Estimates for ideal, clean interfaces

P63/mmc Tb(0001) on P-3m1 SrMg2Sb2(0001) by ML-predicted r2SCAN+rVV10 (remark: this method failed a lab check: work of separation) → work of separation 1.7 J/m²
BaAl2Te4(100)/CuInSe2(101) interface by ML-predicted r2SCAN+rVV10 → work of separation 0.2 J/m²
Im-3m Na(100) on P63/mmc Nb2AlC(0001) by ML-predicted r2SCAN+rVV10 → work of separation 1.3 J/m²
GaSb(110)/Mg3NF3(100) interface by ML-predicted r2SCAN+rVV10 → work of separation 0.4 J/m²
Y5Ge3(10-10)/NbB(010) interface by ML-predicted r2SCAN+rVV10 → work of separation 3.3 J/m²
LaCd(100)/SrN2O6(100) interface by ML-predicted r2SCAN+rVV10 (remark: this method failed a lab check: work of separation) → work of separation 5.9 J/m²
YPd3(100)/LaZn(110) interface by ML-predicted r2SCAN+rVV10 → work of separation 3.2 J/m²
Ca(110)/Cu(111) interface by ML-predicted r2SCAN+rVV10 → work of separation 2.1 J/m²
CoGe2(201)/TlCl(100) interface by ML-predicted r2SCAN+rVV10 (remark: this method failed a lab check: work of separation) → work of separation 0.4 J/m²
Sb(0001) bonded to Al-terminated AlB2(0001) (aluminium diboride structure) by ML-predicted r2SCAN+rVV10 (remark: this method has passed no lab check, and failed one on pairs that react) → work of separation 0.6 J/m²
NbB2(0001)/TaSi2(0001) interface by ML-predicted r2SCAN+rVV10 → work of separation 5.2 J/m²
Fm-3m SrF2(111) on F-43m BeS(111)B by ML-predicted r2SCAN+rVV10 → work of separation 0.9 J/m²
Hf(0001) bonded to MoB(112) (α-MoB structure) by ML-predicted r2SCAN+rVV10 (remark: this method has passed no lab check, and failed one on pairs that react) → work of separation 4.5 J/m²
Fm-3m TaN(100) on Pnma BaBr2(100) by ML-predicted r2SCAN+rVV10 (remark: this method failed a lab check: work of separation) → work of separation 0.5 J/m²
ZnTe(110)/RbSmSe2(10-14) interface by ML-predicted r2SCAN+rVV10 → work of separation 0.4 J/m²
AuZn(110)/HgIn(10-14) interface by ML-predicted r2SCAN+rVV10 → work of separation 1.5 J/m²
LiPd(10-10)/NbO(100) interface by ML-predicted r2SCAN+rVV10 → work of separation 3.5 J/m²
TaSi2(0001)/HfS2(0001) interface by ML-predicted r2SCAN+rVV10 (remark: this method failed a lab check: work of separation) → work of separation 0.7 J/m²
Pa(110)/Ru7B3(0001) interface by ML-predicted r2SCAN+rVV10 → work of separation 6.1 J/m²
Sr2Si(001)/cubic ZnS(100) interface by ML-predicted r2SCAN+rVV10 → work of separation 1.6 J/m²
TaN(11-20) [P-62m]/FeF2(101) interface by ML-predicted r2SCAN+rVV10 (remark: this method failed a lab check: work of separation) → work of separation 1.6 J/m²
I4/mcm Hf2Ge(112) on Im-3m Li(100) by ML-predicted r2SCAN+rVV10 → work of separation 1.9 J/m²
DyH2(111)/TaS2(0001) interface by ML-predicted r2SCAN+rVV10 → work of separation 2 J/m²
P-3m1 Ag2F(01-11) on Pnma Ni2Si(001) by ML-predicted r2SCAN+rVV10 → work of separation 2 J/m²